We used a machine-learned model to estimate what the named method would give for every value below; these are not calculations or measurements. Some random noise has been added.

According to ML-estimated HSE06, the binding energy (neutral pair relative to its separate neutral parts, positive if bound) for one Al atom in place of a host Ge atom in the first coordination shell of Li at a site normally held by Ge in SiGe, ordered as zinc blende (the real alloy is random) equals 0.79 eV.
For the defect in silicon made by adding interstitial vanadium to a cluster of one Ga substituted next to a vacancy, ML-estimated HSE06 gives the capture energy (drop in energy on adding one neutral interstitial to the neutral cluster) as 3.3 eV.
ML-estimated HSE06 predicts the defect-pair binding energy (all species neutral, positive for attraction) for a pair of adjacent defects in SiGe, ordered as zinc blende (the real alloy is random) comprising one Ba atom in place of a host Ge atom and Sb on the Ge sublattice to be about 1.4 eV.
The short answer is that the ML-estimated HSE06 neutral-pair binding energy for the Zn_i defect and one S atom in place of a host Ge atom in adjacent positions in the Ge lattice is 2.08 eV.
For substitutional Nb on the Si site and Mn on the Si sublattice on neighbouring sites in Si (Fd-3m), the binding energy (separated minus paired, all defects neutral) at the ML-estimated HSE06 level of theory is 2.81 eV.
This section concerns substitutional Sc on the Si site immediately neighbouring an extra Cr atom between lattice sites in silicon, whose neutral-state binding energy in ML-estimated HSE06 is 1.9 eV.
When interstitial Ni and Y on a host lattice site in adjacent positions in the Si (Fd-3m) lattice (remark: all defects neutral) is treated with ML-estimated HSE06, the pair binding energy is about 1.6 eV.
Next is an interstitial Cu atom held at the vacancy-dopant cluster Ga4V in silicon, where ML-estimated HSE06 puts the capture energy (drop in energy on adding one neutral interstitial to the neutral cluster) at 2.33 eV.
ML-estimated HSE06 | the first-neighbour pair formed by Ga on a host lattice site and Sb substituting for Ge in germanium | neutral complex binding energy | 1.2 eV
For the binding energy (neutral pair relative to its separate neutral parts, positive if bound) for Y at a site normally held by Si with the Sc_i defect as its nearest neighbour in silicon, the ML-estimated HSE06 value is 2.6 eV.
Entry for the Hf interstitial bound to a vacancy decorated with one In on adjacent substitutional sites in silicon: ML-estimated HSE06 incremental binding energy (separate cluster and interstitial minus the combined complex, all neutral) = 3.0 eV.
For the pair binding energy (energy of the isolated neutral defects minus that of the neutral pair) of interstitial B in the first coordination shell of substitutional Be on the Si site in SiGe (F-43m), ML-estimated HSE06 yields 1.94 eV.
Estimated stepwise interstitial binding energy for the Ni_i defect bound to the vacancy-centred S4V cluster in silicon (remark: all defects neutral) (ML-estimated HSE06): 0.4 eV.
Checked the ML-estimated HSE06 neutral-pair binding energy (positive when the pair is more stable than its separate neutral parts) for Ge containing the H interstitial and Zr on a host lattice site as nearest neighbours and got 1.46 eV.
Our ML-estimated HSE06 estimate of the pair dissociation energy (energy needed to split the neutral pair into isolated neutral defects) for interstitial Cu and substitutional Ti side by side in germanium is 0.77 eV.
The ML-estimated HSE06 functional places the trap binding energy (last interstitial only, all species neutral, positive if trapped) for one Ta atom in an interstitial position trapped by a single As3V defect in Ge (Fd-3m) at 2.7 eV.
